Estimated by a model fitted to DFT

| Formula | Theory | Remark | Result |
|---|---|---|---|
| NaErS$_{2}$(10-11) (R-3m)/sodium oxide (111) (Fm-3m) | ML-r2SCAN+rVV10 | - | work per unit area to separate the interface into two free surfaces 0.59 J m⁻² |
| P63/mmc Nb2GaC(0001) on R-3m KNdTe2(0001) | ML-r2SCAN+rVV10 | this method failed a lab check: work of separation | work per unit area to separate the interface into two free surfaces 0.51 J m⁻² |
| titanium trialuminide (001) (I4/mmm)/silicon nitride (10-10) (P6$_{3}$/m) | ML-r2SCAN+rVV10 | this method failed a lab check: work of separation | work per unit area to separate the interface into two free surfaces 2.81 J m⁻² |
| gold(111) (Fm-3m)/YNi$_{2}$(110) (Fd-3m) | ML-r2SCAN+rVV10 | - | work per unit area to separate the interface into two free surfaces 3.28 J m⁻² |
| titanium disilicide (001) (Fddd)/lanthanum fluoride selenide (10-10) (P6$_{3}$/mmc) | ML-r2SCAN+rVV10 | this method failed a lab check: work of separation | work per unit area to separate the interface into two free surfaces 0.91 J m⁻² |
| F-43m InSb(100) on Pm-3m Na3OCl(100) | ML-r2SCAN+rVV10 | - | work per unit area to separate the interface into two free surfaces 1.1 J m⁻² |
| YPt$_{2}$(110) (Fd-3m)/ZrW$_{2}$(110) (Fd-3m) | ML-r2SCAN+rVV10 | - | work per unit area to separate the interface into two free surfaces 5.12 J m⁻² |
| Pnma IrSi(010) on P63/mmc Ho(0001) | ML-r2SCAN+rVV10 | - | work per unit area to separate the interface into two free surfaces 4.03 J m⁻² |
| Immm Nb3B4(001) on P-4m2 HgCdTe2(001) [zincblende (100)] | ML-r2SCAN+rVV10 | this method failed a lab check: work of separation | work per unit area to separate the interface into two free surfaces 2.2 J m⁻² |
| calcium(001) on a Ti-ended 211 MAX-type Ti$_{2}$GaC(0001) substrate | ML-r2SCAN+rVV10 | this method has passed no lab check, and failed one on pairs that react | reversible work per unit area to separate the interface into two free surfaces 2.04 J m⁻² |
| indium(110) (I4/mmm)/molybdenum disulfide (0001) (R3m) | ML-r2SCAN+rVV10 | this method failed a lab check: work of separation | work per unit area to separate the interface into two free surfaces 0.39 J m⁻² |
| gold(001) on a rock salt-type strontium oxide (110) substrate | ML-r2SCAN+rVV10 | this method failed a lab check: a work of adhesion's change between two substrates | reversible work per unit area to separate the interface into two free surfaces 1.16 J m⁻² |